Output of a DFT surrogate for possibly hypothetical materials (not first-principles results):

## K2Ca4USi4O16 in P-1, No. 2
ML-r²SCAN results
mean electron effective mass: 48 m_e

## CrBi7O12 in Pmm2, No. 25
ML-r2SCAN+U results
mean electron effective mass: 0.56 m_e

## LaZn3As3 in Pnma
ML-r²SCAN results
mean electron effective mass: 0.36 m_e

## Ba2CoO3F in R32, No. 155
ML-r²SCAN results
mean electron effective mass: 22.1 m_e

## KTlZn2(BO3)2 in P-1, No. 2
ML-r²SCAN results
mean electron effective mass: 1.05 m_e

## C8H8K2O8Zn in C2/c, No. 15
ML-r2SCAN+rVV10 results
mean electron effective mass: 6.6 m_e

## CsICl2 in R-3m, No. 166
ML-r²SCAN results
mean electron effective mass: 1.18 m_e

## Ag6TaPS8 in P-4m2, No. 115
ML-r2SCAN+rVV10 results
mean electron effective mass: 0.38 m_e

## Rb2Sr6Sn3Te7S6 in P21/m, No. 11
ML-r2SCAN+rVV10 results
mean electron effective mass: 0.43 m_e

## Al2MoO5 in Pnnm
ML-r²SCAN results
mean electron effective mass: 3.8 m_e

## Ca2SeS in C2221, No. 20
ML-r2SCAN+rVV10 results
mean electron effective mass: 0.48 m_e

## PbTiO3 in C2/m, No. 12
ML-r2SCAN, without spin-orbit coupling, over all directions results
mean electron effective mass: 1.88 m_e

## CsKGa2Sn2Te8 in P4/n, No. 85
ML-r2SCAN+rVV10 results
mean electron effective mass: 0.40 m_e

## Li6NiCl8 in Fm-3m, No. 225
ML-r2SCAN+U results
mean electron effective mass: 5.8 m_e

## LiMgH3 in C2/m, No. 12
ML-r²SCAN results
mean electron effective mass: 0.51 m_e

## RbGe3NbO9 in Cmc21, No. 36
ML-r²SCAN results
mean electron effective mass: 1.56 m_e

## RbReO2F4 in P-421m
ML-r2SCAN+rVV10 results
mean electron effective mass: 31 m_e

## CaPuBr6 in R-3
ML-r2SCAN+rVV10 results
mean electron effective mass: 17.0 m_e

## Gd2Po4O11 in C2/c, No. 15
ML-r²SCAN results
mean electron effective mass: 1.53 m_e

## In3SbS4 in P-1, No. 2
ML-r2SCAN+rVV10 results
mean electron effective mass: 0.36 m_e

## MgZnMnSiO6 in P-1, No. 2
ML-r2SCAN+U results
mean electron effective mass: 4.7 m_e

## C16H16N2O4S in P21, No. 4
ML-r2SCAN+rVV10 results
mean electron effective mass: 8.6 m_e

## NiMo(TeO3)2 in C2
ML-r2SCAN+U results
mean electron effective mass: 1.81 m_e

## Cs8Sc7Be8InTe24 in C2/c, No. 15
ML-r2SCAN+rVV10 results
mean electron effective mass: 1.29 m_e